compound  space group  case  theory  remark  result
TiGeTe4  #36  (010) face  ML-r²SCAN+rVV10  -  ionization energy 4.7 eV
Y4Ga7Rh11O12  #200  -  ML-r2SCAN  -  shear modulus 66 GPa
amorphous SiO2–HfO2 dielectric stack incorporating a layer of Pa–Li–O with cation fractions of 75% Pa and 25% Li  -  -  ML-r2SCAN  a learned potential made the glass; this method failed a lab check; the HfO2 is largely crystalline  threshold shift -0.41 V
amorphous P0.55Ta0.45O2.5  -  -  ML-r²SCAN+rVV10  a learned potential made the glass  density 4.8 g/cm³
CsAcNb2O7  #123  -  ML-r2SCAN  -  electronic permittivity by r2SCAN 4.3
LaCe3In3N8  #8  -  ML-HSE06+D3  -  predicted band gap 2.4 eV
Sr2LaAgSe4  #10  (11-1) face, from the bulk band edges  ML-r²SCAN+rVV10  -  ionization energy 4.5 eV
MgNiPd6  P4/mmm  Mg and Pd on each other's sites, charge: 0  ML-r2SCAN  -  energy to exchange two nearby atoms 0.2 eV
hexagonal Cd(0001) on top of triclinic HfZrO4(101) [baddeleyite (-101)]  -  -  ML-r²SCAN+rVV10  this method failed a lab check  work of separation 0.7 J/m²
CuBSe2  #33  substitutional Co impurity at the Cu site  ML-DD-RSH-CAM  further charges may be stable  transition level above valence band (+1/0) 1.5 eV
VCo2Ni3  Cmmm  (010) surface  ML-RPBE  -  adsorption energy of N by RPBE -0.6 eV
amorphous Al0.87Sc0.13O1.5  -  -  ML-r2SCAN  a learned potential made the glass  predicted gap with tail states 4.2 eV